These calculated values have been blurred a little, so none is exact

wurtzite GaN (space group P63mc), Be on Ga's site next to P on N's site by approximate HSE06 (remark: Be_Ga–P_N can rearrange into a lower defect) -> (+/0) defect level below the bottom of the conduction band 2.99 eV
cubic red copper oxide (space group Pn-3m), chlorine-chlorine pair (ClO–ClO) by approximate HSE06 -> (2+/+) defect level below the bottom of the conduction band 1.64 eV
monoclinic hafnium zirconate (space group Pc), hydrogen-vacancy pair (H(i)–V(Zr)), modeled as an ordered alloy by approximate HSE06 (remark: v_Zr–H_i(-5) may not be converged) -> (3−/5−) defect level below the bottom of the conduction band -0.2 eV
bixbyite diindium trioxide, silicon-nitrogen pair (SiIn–NO) by approximate HSE06 (remark: N_O–Si_In(+5) has rearranged away from the named sites; N_O–Si_In(+5) may not be converged; the host may rearrange around N_O–Si_In(+5)) -> (5+/4+) defect level below the bottom of the conduction band 1.51 eV
sinoite (disilicon dinitride oxide), oxygen-aluminum pair (ON–AlSi) by approximate HSE06 (remark: the host may rearrange around Al_Si–O_N(-2)) -> (0/2−) defect level below the bottom of the conduction band 0.9 eV
m-hafnium(IV) oxide, fluorine-barium pair (FO–BaHf) by approximate HSE06 (remark: the host may rearrange around Ba_Hf–F_O(+2); a lower state of Ba_Hf–F_O(+2) may be missing; the host may rearrange around Ba_Hf–F_O(+1)) -> (2+/+) defect level below the bottom of the conduction band 5.21 eV
monoclinic zirconium(IV) oxide, niobium-fluorine pair (NbZr–FO) by approximate HSE06 -> (+/0) defect level below the bottom of the conduction band 1.38 eV
cubic boron nitride (space group F-43m), vacancy-magnesium pair (VN–MgB) by approximate HSE06 -> (+/0) defect level below the bottom of the conduction band 4.89 eV